Crystal; Symmetry; Functional; Lowest plasma frequency ωp [eV]
Ba2AuGe3; Fmmm; ML-r2SCAN; 1.02
Ca6Be4AsIr2N2; P21/m; ML-r2SCAN; 0.83
ZrSc9Zn12Pt2; P-3m1; ML-r2SCAN; 2.23
LaAg2Au4Cu; R-3m; ML-r2SCAN; 3.50
Rb3KMg2F9; P-3m1; ML-r2SCAN; 0.23
Sr8PdPt4; R-3m; ML-r2SCAN; 1.86
TiTe (titanium(II) telluride); P63/mmc; ML-r2SCAN; 1.34
Hf6Sc5As6Rh3; R-3m; ML-r2SCAN; 1.61
Ca3Pd2Y4; C2/m; ML-r2SCAN; 1.65
Ta4Nb5Ru; P4/mmm; ML-r2SCAN; 4.42
Ti3CN2; Immm; ML-r2SCAN; 5.74
Np2Rh2Ag; P4/mbm; ML-r2SCAN; 2.13